Estimates for ideal, clean interfaces

compound  functional  remark  work of separation [J/m²]
P4/mmm MnGa(001) on P42/mnm ZnF2(110)  estimated r²SCAN+rVV10  this method failed a lab check: work of separation  1.53
ScAl₃ (111) on a NbRu (101) substrate  estimated r²SCAN+rVV10  -  3.57